ML estimates for materials that may not exist (not calculations)

Q: What does ML-r²SCAN+rVV10 give for triclinic In7AsP6 (P-1, No. 2) (at 300 K)?
A: The lattice thermal conductivity in 100 nm grains is 7.7 W/(m K).

Q: What does ML-r²SCAN+U give for monoclinic Pd2CoCrO6 (P21/c, No. 14) (at 300 K)?
A: The lattice thermal conductivity in 100 nm grains is 12.4 W/(m K).

Q: What does ML-DFT (r2SCAN) give for rhombohedral BeHfO3 (R3c, No. 161) (at 300 K)?
A: The lattice thermal conductivity in 100 nm grains is 6.2 W/(m K).

Task: estimate the ML-r²SCAN+U result for triclinic Li2VAsO6 (P-1, No. 2) (at 300 K).
Answer: lattice thermal conductivity in 100 nm grains 2.90 W/(m K)

Q: What does ML-r²SCAN+U give for monoclinic Cu2SiO4 (Cm, No. 8) (at 300 K)?
A: The lattice thermal conductivity in 100 nm grains is 4.5 W/(m K).

Q: What does ML-DFT (r2SCAN) give for monoclinic Cd2P3Cl (C2/c, No. 15) (at 300 K)?
A: The lattice thermal conductivity in 100 nm grains is 1.24 W/(m K).

Q: What does ML-DFT (r2SCAN) give for phenakite-type Li2BeF4 (at 300 K)?
A: The lattice thermal conductivity in 100 nm grains is 2.75 W/(m K).

Task: estimate the ML-DFT (r2SCAN) result for orthorhombic CaGaH5 (Pnma, No. 62) (at 300 K).
Answer: lattice thermal conductivity in 100 nm grains 1.70 W/(m K)

Task: estimate the ML-r²SCAN+rVV10 result for triclinic MgZnTeIr6Se10 (P-1, No. 2) (at 300 K).
Answer: lattice thermal conductivity in 100 nm grains 3.18 W/(m K)

Task: estimate the ML-DFT (r2SCAN) result for rhombohedral HfSn(BO3)2 (R-3, No. 148) (at 300 K).
Answer: lattice thermal conductivity in 100 nm grains 1.92 W/(m K)

Task: estimate the ML-DFT (r2SCAN) result for tetragonal SmBi2O4Cl (P4/mmm, No. 123) (at 300 K).
Answer: lattice thermal conductivity in 100 nm grains 4.7 W/(m K)

Task: estimate the ML-r²SCAN+rVV10 result for cubic K3TlSn2I3Br9 (Fm-3m, No. 225) (at 300 K).
Answer: lattice thermal conductivity in 100 nm grains 0.330 W/(m K)

Task: estimate the ML-r²SCAN+U result for hexagonal Ra2MnCoGe4O12 (P63/mmc, No. 194) (at 300 K).
Answer: lattice thermal conductivity in 100 nm grains 1.85 W/(m K)

Q: What does ML-r²SCAN+rVV10 give for orthorhombic BeCd3Bi4Te7Se3 (Imm2, No. 44) (at 300 K)?
A: The lattice thermal conductivity in 100 nm grains is 0.70 W/(m K).

Task: estimate the ML-DFT (r2SCAN) result for tetragonal LiAlGa4BAuS8 (I-4, No. 82) (at 300 K).
Answer: lattice thermal conductivity in 100 nm grains 0.95 W/(m K)

Q: What does ML-r²SCAN+rVV10 give for HgGa2Te4 (I-4) (at 300 K)?
A: The lattice thermal conductivity in 100 nm grains is 1.11 W/(m K).

Task: estimate the ML-DFT (r2SCAN) result for orthorhombic HfSn3O8 (Pmma, No. 51) (at 300 K).
Answer: lattice thermal conductivity in 100 nm grains 14.2 W/(m K)

Task: estimate the ML-DFT (r2SCAN) result for rhombohedral Sr3TbRhO6 (R-3c, No. 167) (at 300 K).
Answer: lattice thermal conductivity in 100 nm grains 3.87 W/(m K)

Q: What does ML-DFT (r2SCAN) give for LiBaP (P63/mmc) (at 300 K)?
A: The lattice thermal conductivity in 100 nm grains is 2.12 W/(m K).

Q: What does ML-DFT (r2SCAN) give for monoclinic LaTa3O9 (P21/m, No. 11) (at 300 K)?
A: The lattice thermal conductivity in 100 nm grains is 2.59 W/(m K).

Task: estimate the ML-r²SCAN+rVV10 result for tetragonal ZnSi2As2Se2 (P-42m, No. 111) (at 300 K).
Answer: lattice thermal conductivity in 100 nm grains 7.8 W/(m K)

Task: estimate the ML-r²SCAN+rVV10 result for monoclinic MgGa4Te2S5 (Cc, No. 9) (at 300 K).
Answer: lattice thermal conductivity in 100 nm grains 2.46 W/(m K)

Q: What does ML-r²SCAN+rVV10 give for monoclinic La3Y3TeO12 (C2, No. 5) (at 300 K)?
A: The lattice thermal conductivity in 100 nm grains is 2.81 W/(m K).

Task: estimate the ML-r²SCAN+rVV10 result for monoclinic Mn2CdSiTe4 (P21/c, No. 14) (at 300 K).
Answer: lattice thermal conductivity in 100 nm grains 0.74 W/(m K)

Q: What does ML-DFT (r2SCAN) give for Sc2NCl3 (Pcca) (at 300 K)?
A: The lattice thermal conductivity in 100 nm grains is 3.07 W/(m K).

Task: estimate the ML-DFT (r2SCAN) result for rhombohedral ErNb3O6 (R-3, No. 148) (at 300 K).
Answer: lattice thermal conductivity in 100 nm grains 6.2 W/(m K)

Task: estimate the ML-r²SCAN+U result for monoclinic NdMg2O5 (C2/m, No. 12) (at 300 K).
Answer: lattice thermal conductivity in 100 nm grains 3.94 W/(m K)

Q: What does ML-r²SCAN+U give for monoclinic NiAs2O7 (P21, No. 4) (at 300 K)?
A: The lattice thermal conductivity in 100 nm grains is 3.79 W/(m K).

Q: What does ML-DFT (r2SCAN) give for orthorhombic LaNiIn3O7 (Cmme, No. 67) (at 300 K)?
A: The lattice thermal conductivity in 100 nm grains is 3.01 W/(m K).

Q: What does ML-DFT (r2SCAN) give for monoclinic K2ZrF6 (C2/c, No. 15) (at 300 K)?
A: The lattice thermal conductivity in 100 nm grains is 1.25 W/(m K).

Q: What does ML-r²SCAN+rVV10 give for tetragonal CuZn2GaSe4 (I-42m, No. 121) (at 300 K)?
A: The lattice thermal conductivity in 100 nm grains is 4.15 W/(m K).

Q: What does ML-DFT (r2SCAN) give for monoclinic RuSiS (P21/c, No. 14) (at 300 K)?
A: The lattice thermal conductivity in 100 nm grains is 13.0 W/(m K).